crystal & method & result \\
\hline
1L arsenene/Ru(10$\bar{1}$1) interface & ML-r²SCAN+rVV10 & unrelaxed separation energy per unit area 2.9 J/m² \\
B(01$\bar{1}$2) (R$\bar{3}$m) covered by NaI(100) (Fm$\bar{3}$m) & ML-r²SCAN+rVV10 with HSE06 band edges & valence band offset ΔE$_{v}$ (positive if lower in B) -2.3 eV \\